Crystal, Space group, System, Method, Result
As8 B15 In1 P8, No. 217, "neutral As vacancy (VAs), As-rich", ML-r²SCAN+rVV10, formation energy 4.1 eV
Ba1 O8 Sn1 V2, No. 62, -, "ML-r²SCAN+U, with HSE06's ε∞", static dielectric constant 11